Machine-learning estimates, not calculations

Crystal, System, Functional, Result
monoclinic HfO2, substitutional Fe on the Hf site next to the Ba_Hf substitutional defect, estimated HSE06, binding energy (attraction positive) for Ba_Hf(0) + Fe_Hf(-1) → Ba_Hf–Fe_Hf(-1) 1.21 eV
4H-SiC, Mo on the Si sublattice immediately neighbouring K substituting for C, surrogate HSE06, stabilization energy of the pair in K_C(-1) + Mo_Si(0) → K_C–Mo_Si(-1) 2.5 eV